Machine-learning estimates, not calculations

ML-predicted r2SCAN+rVV10 run on I4/mmm Ca4P2O(110) on R-3m RbHoS2(10-14) finished: work of separation per unit area = 0.68 J/m2
ML-predicted r2SCAN+rVV10 run on NiAl(110) on GaPO4(01−12) (berlinite structure) (remark: this method failed a lab check: a work of adhesion's change between two substrates) finished: interface separation energy = 0.97 J/m2
ML-predicted r2SCAN+rVV10 run on Pm-3m NbRh3(100) on Pnnm Pd2B(010) finished: work of separation per unit area = 3.99 J/m2
ML-predicted r2SCAN+rVV10 run on P-3m1 MgBr2(0001) on Pnma BaI2(001) finished: work of separation per unit area = 0.16 J/m2
ML-predicted r2SCAN+rVV10 run on hexagonal Ta₂GaC (0001)/tetragonal CuInS₂ (101) stack (remark: this method failed a lab check: work of separation) finished: work of separation per unit area = 3.19 J/m2
ML-predicted r2SCAN+rVV10 run on hexagonal HfB₂ (0001)/6H SiC (0001)B stack (remark: this method failed a lab check: work of separation) finished: work of separation per unit area = 6.39 J/m2
ML-predicted r2SCAN+rVV10 run on R-3m HgIn(11-20) on F-43m AlAs(110) (remark: this method failed a lab check: work of separation) finished: work of separation per unit area = 0.87 J/m2
ML-predicted r2SCAN+rVV10 run on monoclinic Ti₈Se₃ (001)/rhombohedral PtCoO₂ (01-12) stack finished: work of separation per unit area = 3.54 J/m2
ML-predicted r2SCAN+rVV10 run on hexagonal SrPd₅ (0001)/orthorhombic Co₂Si (001) stack finished: work of separation per unit area = 3.85 J/m2
ML-predicted r2SCAN+rVV10 run on P4/nmm PaAs2(001) on I-42m Cu2CdSnTe4(001) (remark: this method failed a lab check: work of separation) finished: work of separation per unit area = 0.66 J/m2
ML-predicted r2SCAN+rVV10 run on monoclinic Ni₃Sn₄ (100)/rhombohedral NiS (11-20) stack finished: work of separation per unit area = 1.99 J/m2
ML-predicted r2SCAN+rVV10 run on rock salt-structured TaN (001)–Pd (111) interface (remark: this method has passed no lab check, and failed one on pairs that react) finished: interface separation energy = 3.83 J/m2
ML-predicted r2SCAN+rVV10 run on cubic MgAu (100)/orthorhombic Zr₃AlN (001) stack finished: work of separation per unit area = 3.07 J/m2
ML-predicted r2SCAN+rVV10 run on orthorhombic Cr₃C₂ (001)/hexagonal Ni₃N (0001) stack finished: work of separation per unit area = 4.71 J/m2
ML-predicted r2SCAN+rVV10 run on KMgF₃ (110)–Au (111) interface (remark: this method failed a lab check: a work of adhesion's change between two substrates) finished: interface separation energy = 0.42 J/m2
ML-predicted r2SCAN+rVV10 run on trigonal HfTe₂ (0001)/tetragonal MnIr (112) stack finished: work of separation per unit area = 1.31 J/m2
ML-predicted r2SCAN+rVV10 run on orthorhombic Pd₃S (001)/rhombohedral YI₃ (0001) stack (remark: this method failed a lab check: work of separation) finished: work of separation per unit area = 0.63 J/m2
ML-predicted r2SCAN+rVV10 run on cubic TiRu (110)/cubic Nb (100) stack finished: work of separation per unit area = 4.2 J/m2
ML-predicted r2SCAN+rVV10 run on R-3m Ca2PI(0001) on Fm-3m SrS(100) finished: work of separation per unit area = 0.19 J/m2
ML-predicted r2SCAN+rVV10 run on tetragonal In (110)/orthorhombic SrGd₂O₄ (001) stack (remark: this method failed a lab check: work of separation) finished: work of separation per unit area = 0.77 J/m2
ML-predicted r2SCAN+rVV10 run on P21/m ZrTe3(001) on P63/mmc Ti2AlN(0001) finished: work of separation per unit area = 2.42 J/m2
ML-predicted r2SCAN+rVV10 run on hexagonal MnSb (10-10)/cubic Fe₃Al (110) stack finished: work of separation per unit area = 2.84 J/m2
ML-predicted r2SCAN+rVV10 run on cubic FeNi₃ (100)/tetragonal YSi₂ (001) stack finished: work of separation per unit area = 4.14 J/m2
ML-predicted r2SCAN+rVV10 run on rhombohedral PdCoO₂ (01-15)/tetragonal TaO₂ (110) stack finished: work of separation per unit area = 2.57 J/m2